Task: estimate the ML-r2SCAN with HSE06 band edges result for the As vacancy (V(As)) in NpZn4In4TeAs7 in I-4 (remark: further charges may be stable).
Answer: transition level above valence band (0/-1) 0.54 eV